Estimated by a model fitted to DFT

With surrogate r²SCAN+rVV10, we obtain for BaSiN2(010) [Cmce] with a V3B2(100) [P4/mbm] overlayer (remark: this method failed a lab check: work of separation) an interface separation energy of 0.78 J m⁻². Calculations on YRh2(100) [Fd-3m] with a VB(111) [Cmcm] overlayer with surrogate r²SCAN+rVV10 yield an interface separation energy of 4.02 J m⁻². Calculations on InP(111)A [F-43m] with a CdS(111)A [F-43m] overlayer with surrogate r²SCAN+rVV10 yield an interface separation energy of 1.02 J m⁻². With surrogate r²SCAN+rVV10, we obtain for Ti(10-10) [P63/mmc] with a Ta5Si3(211) [I4/mcm] overlayer an interface separation energy of 4.54 J m⁻². With surrogate r²SCAN+rVV10, we obtain for TiS3(001) [P21/m] with a Ti(0001) [P63/mmc] overlayer (remark: this method failed a lab check: work of separation) an interface separation energy of 3.99 J m⁻². With surrogate r²SCAN+rVV10, we obtain for a RuAl(110)/N-ended TaN(10−12) (tungsten carbide structure) stack (remark: this method has passed no lab check, and failed one on pairs that react) a work of interfacial separation per unit area of 2.79 J m⁻². With surrogate r²SCAN+rVV10, we obtain for CeO2(111) [Fm-3m] with an AlInAs2(112) [P-4m2] [zincblende (110)] overlayer an interface separation energy of 0.97 J m⁻². Calculations on Fm-3m InTe(111) on F-43m GaSb(111)B with surrogate r²SCAN+rVV10 (remark: this method failed a lab check: work of separation) yield an interface separation energy of 0.87 J m⁻². With surrogate r²SCAN+rVV10, we obtain for Ba3As2O8(01-12) [R-3m] with a Ti(0001) [P63/mmc] overlayer (remark: this method failed a lab check: work of separation) an interface separation energy of 1.25 J m⁻². With surrogate r²SCAN+rVV10, we obtain for P42/mnm V8N(100) on Fddd TiSi2(010) an interface separation energy of 4.38 J m⁻². Calculations on YbHg(111) [Pm-3m] with a Zn(0001) [P63/mmc] overlayer with surrogate r²SCAN+rVV10 yield an interface separation energy of 1.58 J m⁻². With surrogate r²SCAN+rVV10, we obtain for Ti2Se(110) [Pnnm] with a NdHg(110) [Pm-3m] overlayer an interface separation energy of 2.34 J m⁻². With surrogate r²SCAN+rVV10, we obtain for Pm-3m LuPd(100) on Fm-3m PtSn2(110) an interface separation energy of 2.59 J m⁻². Calculations on TaON(100) [P21/c] with a Cu3Au(100) [Pm-3m] overlayer with surrogate r²SCAN+rVV10 (remark: this method failed a lab check: work of separation) yield an interface separation energy of 1.62 J m⁻². With surrogate r²SCAN+rVV10, we obtain for YGe(001) [Cmcm] with an YGa2(0001) [P6/mmm] overlayer an interface separation energy of 1.78 J m⁻². With surrogate r²SCAN+rVV10, we obtain for an Al3Sc(111)/YVO4(100) (zircon structure) stack (remark: this method failed a lab check: a work of adhesion's change between two substrates) a work of interfacial separation per unit area of 1.1 J m⁻². Calculations on Pn-3m SiC2N4(111) on P63/mmc Na3P(0001) with surrogate r²SCAN+rVV10 yield an interface separation energy of 1.2 J m⁻². With surrogate r²SCAN+rVV10, we obtain for Na(110) on MoSi-ended Mo3Si(001) (A15 structure) (remark: this method has passed no lab check, and failed one on pairs that react) a work of interfacial separation per unit area of 1.52 J m⁻². Calculations on KO(110) [Cmce] with a NbC(100) [Fm-3m] overlayer with surrogate r²SCAN+rVV10 (remark: this method failed a lab check: work of separation) yield an interface separation energy of 0.77 J m⁻². Calculations on P6/mmm YGa2(10-11) on P63/mmc Hf(10-10) with surrogate r²SCAN+rVV10 yield an interface separation energy of 2.95 J m⁻². With surrogate r²SCAN+rVV10, we obtain for Li(110) [Im-3m] with a ScB2(0001) [P6/mmm] overlayer an interface separation energy of 4.05 J m⁻². With surrogate r²SCAN+rVV10, we obtain for YCu5(11-21) [P6/mmm] with a Ta3B2(110) [P4/mbm] overlayer an interface separation energy of 3.77 J m⁻². With surrogate r²SCAN+rVV10, we obtain for Li2CN2(100) [I4/mmm] with a MgV2O6(10-1) [C2/m] overlayer an interface separation energy of 1.01 J m⁻². With surrogate r²SCAN+rVV10, we obtain for Mg(0001) [P63/mmc] with a NbP(103) [I41md] overlayer an interface separation energy of 1.85 J m⁻². Calculations on AgMg(110) on MgSiN2(100) (β-NaFeO2 structure) with surrogate r²SCAN+rVV10 (remark: this method failed its lab check) yield a work of interfacial separation per unit area of 1.68 J m⁻². With surrogate r²SCAN+rVV10, we obtain for InSb(111)A [F-43m] with a LaFeO3(110) [Pnma] overlayer an interface separation energy of 0.82 J m⁻². Calculations on ThRh3(100) [Pm-3m] with a FeB(210) [Pnma] overlayer with surrogate r²SCAN+rVV10 yield an interface separation energy of 4.74 J m⁻². With surrogate r²SCAN+rVV10, we obtain for TiRe(100) [Pm-3m] with a PtSe2(0001) [P-3m1] overlayer an interface separation energy of 2.78 J m⁻². With surrogate r²SCAN+rVV10, we obtain for Hf3Al3C5(0001) [P63/mmc] with a HfB2(10-11) [P6/mmm] overlayer an interface separation energy of 3.17 J m⁻². Calculations on Pm-3n V3Sn(100) on Pnma P2O5(100) with surrogate r²SCAN+rVV10 (remark: this method failed a lab check: work of separation) yield an interface separation energy of 0.76 J m⁻². Calculations on Y3TaO7(110) [C2221] with a CoSi2(111) [Fm-3m] overlayer with surrogate r²SCAN+rVV10 (remark: this method failed a lab check: work of separation) yield an interface separation energy of 2.14 J m⁻². With surrogate r²SCAN+rVV10, we obtain for CaNb2O6(010) [Pbcn] with a LaZn(110) [Pm-3m] overlayer (remark: this method failed a lab check: work of separation) an interface separation energy of 1.79 J m⁻².